Surrogate-model predictions

crystal  symmetry  case  functional  result
4H-SiC  -  aluminum at the carbon position neighboring vanadium at the silicon position  surrogate hybrid DFT (HSE06)  binding energy (positive if they attract) (Al_C(0) + vanadium_Si(0) → Al_C–vanadium_Si(0)) 1.46 eV
Hf0.5Zr0.5O2 in hafnia's polar orthorhombic form, with Hf and Zr in alternate (001) planes  -  W-on-Zr substitution immediately neighbouring the Ag_Zr substitutional defect  ML-HSE06  neutral-state association energy 5.19 eV
θ-Al2O3  -  As on Al's site next to Zn on Al's site  estimated HSE06  pair binding energy (As_Al(0) + Zn_Al(-1) → As_Al–Zn_Al(-1)) 0.08 eV
diamond cubic Si  -  Fe_i interstitial beside oxygen in place of one silicon atom  estimated HSE06  binding energy (positive if they attract) (O_Si(0) + Fe_i(0) → O_Si–Fe_i(0)) 1.6 eV
wurtzite GaN  P63mc  zinc on the gallium site paired with a cobalt atom at an interstitial site  ML-estimated HSE06  stabilization energy of the pair in Zn_Ga(0) + Co_i(+2) → Zn_Ga–Co_i(+2) 1.6 eV
monoclinic ZrO2  -  nearest-neighbor pair of sulfur in place of one oxygen atom and a molybdenum atom occupying a zirconium site  ML-HSE06  reaction energy gain for Mo_Zr(+1) + S_O(0) → Mo_Zr–S_O(+1) 0.33 eV
2H-WS2  P63/mmc  oxygen atom occupying a sulfur site paired with a Li_i interstitial  surrogate HSE06  stabilization energy of the pair in O_S(0) + Li_i(+1) → O_S–Li_i(+1) 0.06 eV
zinc-blende GaAs  -  Al on the Ga site next to a N interstitial  ML-predicted HSE06  binding energy (positive if they attract) (between neutral defects) 0.33 eV
rutile SnO2  -  nearest-neighbor pair of N substituting for O and C in place of one O atom  ML-predicted HSE06  charge-conserving binding energy for C_O(+2) + N_O(-1) → C_O–N_O(+1) 2.57 eV
rutile TiO2  -  nearest-neighbour configuration of the Co interstitial and the Li interstitial  ML-estimated HSE06  binding energy at E_F = the host's own trapped hole's level 0.07 eV
cubic Sc2O3  Ia-3  W substituting for Sc in the first coordination shell of an extra Cu atom between lattice sites  surrogate HSE06  complex binding energy with E_F at mid-gap 0.08 eV
monoclinic HfO2  -  one N atom in an interstitial position and a single K interstitial on neighbouring sites  ML-estimated HSE06  binding energy for E_F pinned at the host's own trapped hole's level -0.22 eV